Estimates, from a fitted model

compound | ML-estimated highest optical phonon frequency [THz]
V3NiTe6: 8.07
TbBrO: 14.8
NbCa2GaO6: 24.0
BrCuHf2: 6.45
Gd4BBr3N2: 21.9
Nd2Mn2O7 [Fd-3m, No. 227]: 20.4
Sr2TaMoO6: 24.2
BiIrSbO6: 21.7
FeSb2Se6 [P42/mnm]: 7.70
TiNi2O4: 22.2
Ho(FeSb3)4: 7.74
LaMnSbS: 8.21
KAs6Cl4O2: 22.0
Cs1.95Rb0.05HfCl6: 9.70
Li4HgP2: 13.1
Ho2Lu2TiSn2O12: 23.4